Compound	Space group	Case	Functional	Electron work function [eV]
V5FeCu2Pd2	No. 123	(001)-oriented surface	ML-r2SCAN	4.5